## In0.375Al0.625As0.4375Sb0.5625/Ga0.1875Al0.8125Sb heterostructure on a (001) GaAs0.3125Sb0.6875 substrate
ML-HSE06 + SOC results
remark: this method failed a lab check
valence-band offset (first layer minus the second layer): -0.20 eV

## MgSe/InAs on InP(110)
ML-HSE06 + SOC results
remark: this method failed a lab check
valence-band offset (first layer minus the second layer): -2.03 eV

## Al0.6875Ga0.3125As0.9375Sb0.0625/In0.25Al0.6875Ga0.0625P heterostructure on a (001) GaAs0.75Sb0.25 substrate
ML-HSE06 + SOC results
remark: this method failed a lab check
valence-band offset (first layer minus the second layer): 0.44 eV

## In0.9375Al0.0625As0.5P0.5/In0.75Al0.25P on InP(001)
ML-HSE06 + SOC results
remark: this method failed a lab check
valence-band offset (first layer minus the second layer): 0.31 eV